We used a machine-learned model to estimate what the named method would give for every value below; these are not calculations or measurements. Some random noise has been added.

The surrogate HSE06 prediction for the association energy (energy released on pairing, with all species neutral) of one F atom in an interstitial position with P on the Sb sublattice as its nearest neighbour in zinc-blende GaSb is 0.4 eV.
If surrogate HSE06 is used for one Sr atom in place of a host C atom and a single Al interstitial on neighbouring sites in diamond, the resulting complex binding energy (sum of the two neutral formation energies minus that of the neutral pair) is about 6.1 eV.
Within surrogate HSE06, the binding energy (separated minus paired, all defects neutral) for the nearest-neighbour pair of one Fe atom in an interstitial position and the Co_i defect in 3C-SiC comes to 2.1 eV.
In the case of the Mo_i defect and interstitial Li in adjacent positions in the zinc-blende AlAs lattice, the pair binding strength (energy by which the neutral pair lies below its separate neutral constituents) from surrogate HSE06 is 1.1 eV.
The surrogate HSE06 prediction for the pair binding energy (energy of the isolated neutral defects minus that of the neutral pair) of a single Au interstitial adjacent to a single H atom replacing O in Cu2O is about 1.8 eV.
For reference, the surrogate HSE06 binding energy for interstitial Ni paired with the Sc_i defect at nearest-neighbour distance in Sc2O3 (remark: all defects neutral) is 0.5 eV.
Next is the first-neighbour pair formed by substitutional Bi on the O site and one Ag atom in place of a host Zr atom in Hf0.5Zr0.5O2 in hafnia's polar orthorhombic form, with Hf and Zr in alternate (001) planes, where surrogate HSE06 puts the binding energy (cost of moving the two defects far apart, all species neutral) at about 5.8 eV.
